# Properties predicted by machine learning for real and hypothetical materials

Formula & Symmetry & Case & Functional & Result \\
\hline
monoclinic SrTiGeO$_5$ & P2$_1$/c & T = 300 K & ML-DFT-r2SCAN & isotopically pure κ$_{ph}$ 3.8 W/m·K \\
monoclinic Cu$_2$ZnGeTeS$_3$ & Cm & T = 300 K & ML-DFT-r2SCAN & isotopically pure κ$_{ph}$ 6.6 W/m·K \\
MnNiTi2O6 & P-62m & - & ML-DFT-r2SCAN & isotropic average of the lattice thermal conductivity tensor at room temperature without isotopic disorder (phonon Boltzmann equation, r2SCAN meta-GGA) 7.0 W/m·K \\
monoclinic SnSbTeSeBr & C2/m & T = 300 K & ML-r2SCAN+rVV10 & isotopically pure κ$_{ph}$ 0.90 W/m·K \\
tetragonal Sr$_2$CuO$_2$Br$_2$ & I4/mmm & T = 300 K & ML-r2SCAN+rVV10 & isotopically pure κ$_{ph}$ 4.0 W/m·K \\
LiGdHg30Se8S24 & Cm & at 300 K & ML-r2SCAN+rVV10 & isotopically pure κ$_{ph}$ 0.38 W/m·K \\
orthorhombic Ca$_2$AlAsSe$_2$ & Cmc2$_1$ & temperature: 300 & ML-DFT-r2SCAN & isotropic average of the lattice thermal conductivity tensor at room temperature without isotopic disorder (phonon Boltzmann equation, r2SCAN meta-GGA) 2.42 W/m·K \\
triclinic SrLi$_2$CaSb$_2$ & P-1 & - & ML-DFT-r2SCAN & isotropic average of the lattice thermal conductivity tensor at room temperature without isotopic disorder (phonon Boltzmann equation, r2SCAN meta-GGA) 2.38 W/m·K \\
hexagonal barium metatantalate & P6$_3$/mcm & temperature: 300 & ML-DFT-r2SCAN & isotropic average of the lattice thermal conductivity tensor at room temperature without isotopic disorder (phonon Boltzmann equation, r2SCAN meta-GGA) 3.8 W/m·K \\
orthorhombic Na$_2$PdO$_2$ & Cmc2$_1$ & T = 300 K & ML-DFT-r2SCAN & isotopically pure κ$_{ph}$ 8.7 W/m·K \\
CuGaSi2As4 & I-42m & - & ML-r2SCAN+rVV10 & isotropic average of the lattice thermal conductivity tensor at room temperature without isotopic disorder (phonon Boltzmann equation, r2SCAN meta-GGA) 31.2 W/m·K \\
BeGeO2Cl2 & I41/a & temperature: 300 & ML-DFT-r2SCAN & isotropic average of the lattice thermal conductivity tensor at room temperature without isotopic disorder (phonon Boltzmann equation, r2SCAN meta-GGA) 1.29 W/m·K \\
monoclinic cobalt titanate & C2/c & T = 300 K & ML-r2SCAN+U & isotopically pure κ$_{ph}$ 7.4 W/m·K \\
monoclinic CaCuGe$_2$O$_6$ & P2$_1$/c & T = 300 K & ML-DFT-r2SCAN & isotopically pure κ$_{ph}$ 3.8 W/m·K \\
orthorhombic Ga$_6$Te$_5$Se & Pmm2 & temperature: 300 & ML-r2SCAN+rVV10 & isotropic average of the lattice thermal conductivity tensor at room temperature without isotopic disorder (phonon Boltzmann equation, r2SCAN meta-GGA) 7.4 W/m·K \\
NaCeO2 & P21/c & at 300 K & ML-r2SCAN+U & isotopically pure κ$_{ph}$ 3.12 W/m·K \\
LiTaAl4SeS7 & P1 & temperature: 300 & ML-DFT-r2SCAN & isotropic average of the lattice thermal conductivity tensor at room temperature without isotopic disorder (phonon Boltzmann equation, r2SCAN meta-GGA) 7.5 W/m·K \\
MgTi5O11 & Cmc21 & at 300 K & ML-r2SCAN+U & isotopically pure κ$_{ph}$ 4.0 W/m·K \\
orthorhombic K$_2$TaAs$_2$ & Cmcm & temperature: 300 & ML-DFT-r2SCAN & isotropic average of the lattice thermal conductivity tensor at room temperature without isotopic disorder (phonon Boltzmann equation, r2SCAN meta-GGA) 1.15 W/m·K \\
monoclinic Cu$_2$CdSiTe$_2$Se$_2$ & C2 & temperature: 300 & ML-DFT-r2SCAN & isotropic average of the lattice thermal conductivity tensor at room temperature without isotopic disorder (phonon Boltzmann equation, r2SCAN meta-GGA) 3.6 W/m·K \\
monoclinic boron antimonide & Cm & T = 300 K & ML-DFT-r2SCAN & isotopically pure κ$_{ph}$ 138 W/m·K \\
Si2BAs & R3m & - & ML-DFT-r2SCAN & isotropic average of the lattice thermal conductivity tensor at room temperature without isotopic disorder (phonon Boltzmann equation, r2SCAN meta-GGA) 113 W/m·K \\
hexagonal EuYSi$_4$N$_7$ & P6$_3$mc & temperature: 300 & ML-DFT-r2SCAN & isotropic average of the lattice thermal conductivity tensor at room temperature without isotopic disorder (phonon Boltzmann equation, r2SCAN meta-GGA) 10.3 W/m·K \\
orthorhombic As$_2$SO$_6$ & P2$_1$2$_1$2 & temperature: 300 & ML-DFT-r2SCAN & isotropic average of the lattice thermal conductivity tensor at room temperature without isotopic disorder (phonon Boltzmann equation, r2SCAN meta-GGA) 1.15 W/m·K \\